Machine-learning estimates, not calculations

crystal  method  remark  result
Fm-3m Cs2PbCl6(100) on R-3m Bi2Te2Se(0001)  ML-r²SCAN+rVV10  -  separation work 0.12 J/m^2
tetragonal Sn (100) deposited on hexagonal Hf5Al3N (10-10)  ML-r²SCAN+rVV10  -  separation work 2.22 J/m^2
tetragonal BaO2 (001) deposited on orthorhombic NiFe2O4 (100) [spinel (110)]  ML-r²SCAN+rVV10  -  separation work 0.74 J/m^2
Li (110)/B-ended Mo2B (001)  ML-r²SCAN+rVV10  this method has passed no lab check, and failed one on pairs that react  ideal work of separation (W_sep) 2.4 J/m^2
face-centered cubic Ni (100) deposited on rhombohedral LiCoO2 (0001)  ML-r²SCAN+rVV10  this method failed a lab check: work of separation  separation work 1.01 J/m^2
B2 NdZn (110) deposited on trigonal SrSb2O6 (10-11)  ML-r²SCAN+rVV10  this method failed a lab check: work of separation  separation work 2.83 J/m^2
C2/m CuAl(10-1) on Fm-3m Al(110)  ML-r²SCAN+rVV10  -  separation work 2.45 J/m^2
hexagonal Ta3AlC2 (0001) deposited on cubic YH2 (111)  ML-r²SCAN+rVV10  -  separation work 2.45 J/m^2
Ca (111)/AlN (11−20)  ML-r²SCAN+rVV10  this method failed its lab check  ideal work of separation (W_sep) 1.92 J/m^2
tetragonal ZnCN2 (110) deposited on cubic NaCl (110)  ML-r²SCAN+rVV10  -  separation work 0.47 J/m^2
Pb (111)/Ti-ended CaTiO3 (010)  ML-r²SCAN+rVV10  this method failed a lab check: a work of adhesion's change between two substrates  ideal work of separation (W_sep) 0.5 J/m^2
Ga (010)/NbC (001)  ML-r²SCAN+rVV10  this method has passed no lab check, and failed one on pairs that react  ideal work of separation (W_sep) 1.57 J/m^2